Machine-learning estimates, not calculations

compound & symmetry & case & functional & remark & result \\
\hline
wurtzite GaN & P63mc & C on Ga's site next to interstitial C & ML-predicted HSE06 & shallow levels aren't counted & transition level ε(3+/2+) measured from the VBM 1.04 eV \\
monoclinic ordered Hf$_{0.5}$Zr$_{0.5}$O$_2$ & Pc & complex formed by Li substituting for Zr and the Zr vacancy, atomically ordered alloy & ML-estimated HSE06 & shallow levels aren't counted & transition level ε(4-/5-) measured from the VBM 2.26 eV \\
4H-SiC & P6$_3$mc & complex formed by Mo substituting for C and O substituting for C & surrogate HSE06 & shallow levels aren't counted & transition level ε(4+/3+) measured from the VBM 0.63 eV \\
sapphire (Al$_2$O$_3$) & - & complex formed by Na substituting for Al and interstitial O & ML-predicted HSE06 & shallow levels aren't counted & transition level ε(0/-) measured from the VBM 1.63 eV \\
diamond cubic Si & Fd-3m & Se on Si's site next to interstitial F & ML-predicted HSE06 & shallow levels aren't counted & transition level ε(+/0) measured from the VBM 1.11 eV \\
hexagonal GeO$_2$ & - & complex formed by Ag substituting for Ge and a N interstitial & surrogate HSE06 & shallow levels aren't counted & transition level ε(+/0) measured from the VBM 1.72 eV \\
cubic CaF$_2$ & - & complex formed by N substituting for F and the Ca vacancy & ML-estimated HSE06 & shallow levels aren't counted & transition level ε(2+/+) measured from the VBM 1.89 eV \\
HfSiO4 & I41/amd & Ga on Si's site next to Ni on Hf's site & estimated HSE06 & shallow levels aren't counted & transition level ε(0/-) measured from the VBM 1.16 eV \\
cassiterite (SnO$_2$) & - & complex formed by Ca substituting for Sn and Mo substituting for Sn & ML-estimated HSE06 & shallow levels aren't counted & transition level ε(+/0) measured from the VBM 0.5 eV \\
CdTe & - & complex formed by Ta substituting for Cd and a Cl interstitial & estimated HSE06 & shallow levels aren't counted & transition level ε(2+/0) measured from the VBM 0.27 eV \\
beta-Ga2O3 & C2/m & C on Ga's site next to Na on Ga's site & ML-predicted HSE06 & shallow levels aren't counted & transition level ε(+/0) measured from the VBM 0.96 eV \\
α-quartz SiO2 & P3221 & Be on Si's site next to interstitial H & ML-HSE06 & shallow levels aren't counted & transition level ε(+/0) measured from the VBM 0.83 eV \\
monoclinic HfO$_2$ & - & complex formed by Nb substituting for Hf and a Cu interstitial & ML-predicted HSE06 & shallow levels aren't counted & transition level ε(+/0) measured from the VBM 4.09 eV \\